Predictions of a model fitted to DFT (not calculations).

Crystal & Theory & Electron injection barrier [eV] \\
\hline
interface between CuPd(110) and La-ended La₂SiO₅(010) & ML-r²SCAN+rVV10 with HSE06 band edges & 2.89 \\
interface between Au(111) and Ta₂O₅(111) & ML-r²SCAN+rVV10 with HSE06 band edges & 1.64 \\
interface between Tl(0001) and Zr-ended SrZrO₃(101) & ML-r²SCAN+rVV10 with HSE06 band edges & 1.77 \\
interface between CoAl(110) and PbF₂(111) & ML-r²SCAN+rVV10 with HSE06 band edges & 2.24 \\
interface between Pt₃Sn(111) and Si₂N₂O(110) & ML-r²SCAN+rVV10 with HSE06 band edges & 4.69 \\
interface between Au(001) and CaZrO₃(001) & ML-r²SCAN+rVV10 with HSE06 band edges & 2.58 \\
interface between Ga(010) and SrMoO₄(112) & ML-r²SCAN+rVV10 with HSE06 band edges & 0.92 \\
Bi(0001) on GaN(11−20) (wurtzite structure) & ML-r²SCAN+rVV10 with HSE06 band edges & 1.34 \\
interface between Fe(110) and CeO₂(110) & ML-r²SCAN+rVV10 with HSE06 band edges & 0.66 \\
Zn(0001) on HfO2(001) (baddeleyite structure) & ML-r²SCAN+rVV10 with HSE06 band edges & 1.33 \\
interface between CuPd(110) and LaPO₄(001) & ML-r²SCAN+rVV10 with HSE06 band edges & 3.66 \\
Cd(0001) on Si2N2O(010) (sinoite structure) & ML-r²SCAN+rVV10 with HSE06 band edges & 4.14 \\
interface between TiAl(101) and HfSiO₄(100) & ML-r²SCAN+rVV10 with HSE06 band edges & 2.28 \\
interface between Cu(001) and anatase-type TiO₂(001) & ML-r²SCAN+rVV10 with HSE06 band edges & 0.16 \\
interface between Al(111) and Mg₂SiO₄(100) & ML-r²SCAN+rVV10 with HSE06 band edges & 2.52 \\
interface between Zn(0001) and MgF₂(110) & ML-r²SCAN+rVV10 with HSE06 band edges & 2.41 \\
interface between AgMg(110) and Li₂SiO₃(100) & ML-r²SCAN+rVV10 with HSE06 band edges & 2.42 \\
Be(0001) on PbF2(111) (fluorite structure) & ML-r²SCAN+rVV10 with HSE06 band edges & 2.37 \\
interface between Os(0001) and ThO₂(111) & ML-r²SCAN+rVV10 with HSE06 band edges & 2.70 \\
interface between Pd(111) and KTaO₃(110) & ML-r²SCAN+rVV10 with HSE06 band edges & 0.19 \\
interface between Au(111) and KBr(110) & ML-r²SCAN+rVV10 with HSE06 band edges & 3.06 \\
interface between Ag(111) and AlN(101̄0) & ML-r²SCAN+rVV10 with HSE06 band edges & 3.18 \\
interface between Mo(110) and Al-ended LiAlO₂(101) & ML-r²SCAN+rVV10 with HSE06 band edges & 2.83 \\
Sr(001) on MgO(110) (rock salt structure) & ML-r²SCAN+rVV10 with HSE06 band edges & 2.12 \\
Ce(111) on ZrO2(100) (polar orthorhombic hafnia structure) & ML-r²SCAN+rVV10 with HSE06 band edges & 1.02 \\
interface between Cr(110) and YAlO₃(010) & ML-r²SCAN+rVV10 with HSE06 band edges & 3.45 \\
interface between W(110) and Cu₂O(111) & ML-r²SCAN+rVV10 with HSE06 band edges & 1.02 \\
interface between Ru(0001) and Ta₂O₅(100) & ML-r²SCAN+rVV10 with HSE06 band edges & 1.21 \\
interface between RuAl(110) and ZnO(112̄0) & ML-r²SCAN+rVV10 with HSE06 band edges & -0.04 \\
interface between Bi(0001) and LiTaO₃(101̄0) & ML-r²SCAN+rVV10 with HSE06 band edges & 1.58 \\
interface between W(110) and LaScO₃(100) & ML-r²SCAN+rVV10 with HSE06 band edges & 1.74 \\
interface between Ir(001) and CaMoO₄(112) & ML-r²SCAN+rVV10 with HSE06 band edges & 1.19 \\